These calculated values have been blurred a little, so none is exact.

The electron barrier obtained with approximate r²SCAN with hybrid band edges for amorphous Si0.7Mg0.3O1.7 in contact with SiGe (remark: a learned potential made the glass; this method failed its lab check) is about 3.0 eV.
The approximate r²SCAN value of the unrelaxed work of separation for Zr3Rh on amorphous ZrO2 (remark: a learned potential made the glass) is about 3.4 J/m².
For a pair made of Al replacing Ga and As replacing N (Al(Ga)–As(N)) in hexagonal GaN, the approximate HSE06 binding energy (positive if they attract) (Al_Ga(0) + As_N(0) → Al_Ga–As_N(0)) is -0.3 eV.
Note that the approximate r²SCAN transition level above valence band (+2/+1) for a pair made of C replacing O and Hf replacing Al (C(O)–Hf(Al)) in corundum (Al2O3) is about 2.26 eV.
The approximate r²SCAN result for the lowest energy found relative to the nearest pair (charge -2, 3.88 Å apart) of a pair made of C replacing O and Ge replacing Zr (C(O)–Ge(Zr)) in monoclinic ZrO2 is 1.13 eV.
In the case of a pair made of N replacing O and N replacing O (N(O)–N(O)) in tetragonal rutile SnO2, the lowest energy found relative to the nearest pair (charge -2, 4.12 Å apart) from approximate r²SCAN is about -0.05 eV.
If approximate HSE06 is used for a pair made of Sn replacing Ga and W replacing In (Sn(Ga)–W(In)) in ZnGaInO4 (P2/m, monoclinic, ordered mixed crystal) (remark: Sn_Ga–W_In(+3) can rearrange into a lower defect; Sn_Ga–W_In(+2) can rearrange into a lower defect), the resulting transition level below conduction band (+3/+2) is about 0.10 eV.
In the approximate HSE06 description of Mo(i) diffusion in zircon-type HfSiO4 (I4_1/amd, tetragonal, 2+ charge state, unpaired electrons: 2), the migration barrier (along [0 0 1]) is 1.02 eV.
As for a pair made of Ca replacing Hf and Sr replacing Hf (Ca(Hf)–Sr(Hf)) in monoclinic HfO2 (remark: the host may rearrange around Ca_Hf–Sr_Hf(0); the host may rearrange around Ca_Hf–Sr_Hf(-1)), the transition level above valence band (0/-1) with approximate r²SCAN comes out at about 0.88 eV.
When 1L-BiITe/1L-BiI3 (remark: this method failed a lab check: barrier for holes) is treated with approximate r²SCAN+rVV10 with HSE06 band edges, the hole barrier from the lower sheet into the upper is about -0.61 eV.
At the approximate HSE06+SOC level, the hole barrier from the first layer into the second for Hg0.375Mg0.625Te/CdTe on CdTe(001) is -0.2 eV.
We report the approximate r²SCAN segregation energy per defect for a (10-12) grain boundary in Ru with S in hole 2 as about -1.79 eV.
Applied to sulfur substituted for phosphorus at the interface of In0.5Al0.5P grown on In0.5Ga0.5P(001) (1.55×10¹⁴ cm⁻²), approximate r²SCAN gives the segregation energy (from the interior of In0.5Al0.5P) as about 0.04 eV.
When an In0.75Ga0.25As0.625P0.375/InP heterostructure on InP(001) is treated with approximate HSE06+SOC, the hole barrier from the first layer into the second is 0.35 eV.
